A machine-learned model estimated all of the following values to approximate the stated functional; they are not calculations or measurements. Some random noise has been added.

In the surrogate r2SCAN description of the F_i defect at the buried interface of Be5Au-covered Si(001) (remark: an idealized interface), the segregation energy (minimum dopant energy over interface sites minus its energy within the semiconductor) is -2.5 eV.
If you need the capture energy (drop in energy on adding one neutral interstitial to the neutral cluster) for the Nb interstitial trapped by the vacancy-centred C4V cluster in germanium, surrogate HSE06 gives 5.0 eV.
At the surrogate r2SCAN level, the relaxed film-substrate work of separation for the Nb(110)/LaOCl(001) (matlockite structure) interface with O at 11.9 atoms per nm² (remark: not checked against measurements) is 0.4 J/m2.
Density functional theory with surrogate HSE06 puts the binding energy (separated minus paired, all defects neutral) for a pair of adjacent defects in SiGe, ordered as zinc blende (the real alloy is random) comprising one C atom in place of a host Ge atom and the Pd-on-Si substitution at 0.7 eV.
The table lists the surrogate HSE06 neutral complex binding energy for an extra Ti atom between lattice sites in the first coordination shell of a substitutional Cr atom in germanium as about 2.4 eV.
Based on surrogate r2SCAN, the relaxed work of separation (cost per unit area of detaching the film, with the impurity on the more favourable face) for Co(0001) on Al-ended V2AlC(0001) (211 MAX structure) with N at an areal density of 6.0 nm^-2 between them (remark: not checked against measurements) is estimated at 3.4 J/m².
The surrogate r2SCAN result for the minimum segregation energy (interface minus semiconductor interior, at the most favourable site) of the Fe_i defect at the interface that SiGe(001) forms with Re (hcp) (remark: an idealized interface) is -2.36 eV.
The surrogate HSE06 complex binding energy (sum of the two neutral formation energies minus that of the neutral pair) for the first-neighbour pair formed by one Ge atom in place of a host Al atom and Fe at an interstitial site in θ-Al2O3 is about 0.5 eV.
For reference, the surrogate HSE06 pair binding energy for a single Al interstitial with a single Nb interstitial as its nearest neighbour in BN (P63/mmc) (remark: all defects neutral) is about 3.2 eV.
The pair binding strength (energy by which the neutral pair lies below its separate neutral constituents) obtained with surrogate HSE06 for the nearest-neighbour pair of an extra Ag atom between lattice sites and Te substituting for Si in silicon is 0.10 eV.
The surrogate HSE06 data give the neutral binding energy (referenced to the two isolated neutral defects, positive if pairing is favoured) for the V_Al defect and N at a site normally held by As in adjacent positions in the AlAs lattice as 0.5 eV.
If you need the defect-pair binding energy (all species neutral, positive for attraction) for the nearest-neighbour configuration of the H_Ge substitutional defect and interstitial Pd in Ge (Fd-3m), surrogate HSE06 gives 2.6 eV.
